Estimates for ideal, clean interfaces

Formula  Theory  Remark  Separation work [J m⁻²]
Cmcm VB(010) on P42/mnm FeGa3(001)  ML-r2SCAN+rVV10  this method failed a lab check: work of separation  4.03
Ti5Si4(100)/Nd2O2S(0001) interface  ML-r2SCAN+rVV10  this method failed a lab check: work of separation  1.77
ThN(100)/TiGe2(010) interface  ML-r2SCAN+rVV10  -  1.83
TbAs(100)/Rb2Se(111) interface  ML-r2SCAN+rVV10  this method failed a lab check: work of separation  0.37
TaN(10-10) [P-62m]/Ba3As2O8(0001) interface  ML-r2SCAN+rVV10  this method failed a lab check: work of separation  2.08
TaSi2(0001)/Au(110) interface  ML-r2SCAN+rVV10  -  3.02
I4/mmm In(110) on P4/nmm LaOF(001)  ML-r2SCAN+rVV10  this method failed a lab check: work of separation  0.46
LaCuOSe(100)/Na2Te(110) interface  ML-r2SCAN+rVV10  -  0.58
BaAg2(112)/Nb3B2(100) interface  ML-r2SCAN+rVV10  -  1.99
VFeSb(110)/KPrS2(10-14) interface  ML-r2SCAN+rVV10  -  0.96
α-W(111)/Co2MnSi(111) interface  ML-r2SCAN+rVV10  -  5.22
PtIn2(110)/NbTe2(20-1) interface  ML-r2SCAN+rVV10  -  0.83
P63/mmc NiAs(10-11) on P63/mmc AlTi4N3(0001)  ML-r2SCAN+rVV10  -  4.55
Mo3Si(110)/Pt(110) interface  ML-r2SCAN+rVV10  -  6.28
YbSi2(11-20)/Xe(100) interface  ML-r2SCAN+rVV10  this method failed a lab check: work of separation  0.21
ZnF2(100)/RuSi(100) interface  ML-r2SCAN+rVV10  -  0.79